Q: What does ML-r2SCAN on a learned potential's paths give for S migration by the interstitial mechanism in Th5GeS4 [Immm] (path: the easiest)?
A: The E$_{mig}$ is 0.96 eV.